Estimates for ideal, clean interfaces

| crystal | method | work of interfacial separation [J/m²] |
|---|---|---|
| hexagonal Mo2GaC (10-12) deposited on hexagonal Tm (0001) | ML-predicted r2SCAN+rVV10 | 3.8 |